Surrogate-model predictions

Task: estimate the estimated r2SCAN+rVV10 result for SrMg(110) (Pm-3m) on PtAl(110) (P2_13).
Answer: ideal work of separation (W_sep) 2.6 J/m^2

Task: estimate the estimated r2SCAN+rVV10 result for Sr4P2O(110) (I4/mmm) on NbRuSb(110) (F-43m).
Answer: ideal work of separation (W_sep) 1.31 J/m^2

Task: estimate the estimated r2SCAN+rVV10 result for BaMg2P2(0001) (P-3m1) on AgCuS(001) (Cmcm).
Answer: ideal work of separation (W_sep) 1.3 J/m^2

Task: estimate the estimated r2SCAN+rVV10 result for NaAlF4(010) (Cmcm) on CsBr(110) (Pm-3m).
Answer: ideal work of separation (W_sep) 0.3 J/m^2